Q: What does ML-r2SCAN+rVV10 give for melt-quenched amorphous tin-germanium-tellurium-selenium (23 at.% Sn, 21 at.% Ge, 19 at.% Te and 37 at.% Se) (remark: a learned potential made the glass)?
A: The tensile modulus is 24.0 GPa.